Machine-learning estimates, not calculations

With estimated r2SCAN+rVV10, we obtain for AlB2-type ThNi2 (10-10)/cubic ScPt3 (110) a work of separation of 4.9 J/m².
Calculations on hexagonal AuSn (0001)/tetragonal Nb5Ge3 (211) with estimated r2SCAN+rVV10 yield a work of separation of 2.9 J/m².
Calculations on tetragonal Zr2Si (101)/rhombohedral As (0001) with estimated r2SCAN+rVV10 yield a work of separation of 2.4 J/m².
With estimated r2SCAN+rVV10, we obtain for Pm-3m CoAl(110) on Pmc21 AlInN2(100) [wurtzite (11-20)] (remark: this method failed a lab check: work of separation) a work of separation of 2.2 J/m².
With estimated r2SCAN+rVV10, we obtain for hexagonal V2AlC (0001)/orthorhombic PtSi (100) a work of separation of 4.4 J/m².
With estimated r2SCAN+rVV10, we obtain for scheelite CaWO4 (001)/orthorhombic Y3TaO7 (010) a work of separation of 1.2 J/m².
Calculations on tetragonal Nb5Se4 (100)/1T-PtTe2 (0001) with estimated r2SCAN+rVV10 yield a work of separation of 0.3 J/m².
Calculations on Ce(111) on ScPO4(100) (zircon structure) with estimated r2SCAN+rVV10 (remark: this method failed a lab check: a work of adhesion's change between two substrates) yield a work of separation of 1.2 J/m².
With estimated r2SCAN+rVV10, we obtain for fluorite-type NiSi2 (111)/cubic NdB6 (111) a work of separation of 1.6 J/m².
Calculations on hexagonal TaSi2 (10-11)/cubic PbTe (111) with estimated r2SCAN+rVV10 (remark: this method failed a lab check: work of separation) yield a work of separation of 0.9 J/m².
Calculations on Fe (110) in contact with rhombohedral perovskite-type LaAlO3 (11−20) with estimated r2SCAN+rVV10 (remark: this method failed a lab check: a work of adhesion's change between two substrates) yield a work of separation of 1.5 J/m².
With estimated r2SCAN+rVV10, we obtain for hexagonal BaAg5 (11-21)/cubic ThN (100) a work of separation of 1.5 J/m².
With estimated r2SCAN+rVV10, we obtain for Mg (0001) in contact with SiC (10−10) (4H type) (remark: this method failed its lab check) a work of separation of 2.4 J/m².
With estimated r2SCAN+rVV10, we obtain for cubic TiN (100)/trigonal SrZn2P2 (0001) (remark: this method failed a lab check: work of separation) a work of separation of 0.9 J/m².
Calculations on tetragonal CuGaSe2 (101)/monoclinic YTaO4 (010) with estimated r2SCAN+rVV10 yield a work of separation of 0.4 J/m².
Calculations on B2 HoMg (110)/cubic RhSi (110) with estimated r2SCAN+rVV10 yield a work of separation of 3.1 J/m².
Calculations on tetragonal NbP (101)/trigonal La2O2S (0001) with estimated r2SCAN+rVV10 (remark: this method failed a lab check: work of separation) yield a work of separation of 1.3 J/m².
With estimated r2SCAN+rVV10, we obtain for Fddd TiSi2(001) on Im-3m Nb(110) a work of separation of 4.4 J/m².
With estimated r2SCAN+rVV10, we obtain for R-3m CdCl2(0001) on P21/c La2SiO5(010) a work of separation of 0.4 J/m².
With estimated r2SCAN+rVV10, we obtain for cubic Ta3Al2C (110)/trigonal CaZn2As2 (0001) (remark: this method failed a lab check: work of separation) a work of separation of 2.3 J/m².
Calculations on tetragonal Li2CN2 (101)/tetragonal ScVO4 (110) with estimated r2SCAN+rVV10 yield a work of separation of 0.6 J/m².
Calculations on P63/mmc La(0001) on R3m ZrCl2(0001) with estimated r2SCAN+rVV10 (remark: this method failed a lab check: work of separation) yield a work of separation of 0.4 J/m².
Calculations on Ca(111) on RuO2(101) (rutile structure) with estimated r2SCAN+rVV10 (remark: this method has passed no lab check, and failed one on pairs that react) yield a work of separation of 3.4 J/m².
Calculations on rutile IrO2 (101)/rhombohedral Ti5Al2C3 (0001) with estimated r2SCAN+rVV10 yield a work of separation of 6.5 J/m².
Calculations on P21/m V2O5(001) on P-3m1 Tm2O2S(0001) with estimated r2SCAN+rVV10 yield a work of separation of 0.5 J/m².
Calculations on trigonal SrGeTeO6 (11-20)/trigonal La2O3 (0001) with estimated r2SCAN+rVV10 yield a work of separation of 1.6 J/m².
With estimated r2SCAN+rVV10, we obtain for fcc Au (111)/rhombohedral BiI3 (0001) (remark: this method failed a lab check: work of separation) a work of separation of 0.4 J/m².
Calculations on hexagonal LaGa2 (0001)/hexagonal SrPd5 (10-10) with estimated r2SCAN+rVV10 yield a work of separation of 3.8 J/m².
Calculations on CuZn (110) in contact with wolframite-type MgWO4 (010) with estimated r2SCAN+rVV10 (remark: this method failed a lab check: a work of adhesion's change between two substrates) yield a work of separation of 0.5 J/m².
Calculations on R-3m PdCoO2(01-12) on Fm-3m Rh(110) with estimated r2SCAN+rVV10 yield a work of separation of 2.7 J/m².
Calculations on orthorhombic K2S3 (110)/orthorhombic CaH2 (011) with estimated r2SCAN+rVV10 yield a work of separation of 0.5 J/m².
Calculations on Pb (111) in contact with fluorite-type PbF2 (111) with estimated r2SCAN+rVV10 (remark: this method failed a lab check: a work of adhesion's change between two substrates) yield a work of separation of 0.4 J/m².